formula, symmetry, method, mean interband ε″ (800–2500 nm)
cadmium telluride CdTe3, No. 229, ML-r2SCAN+rVV10, 17
intermetallic CaCd2, No. 74, ML-r2SCAN, 35
intermetallic HfRu5Nb6, No. 71, ML-r2SCAN, 52
intermetallic Co4Ir6PbW3, No. 10, ML-r2SCAN, 49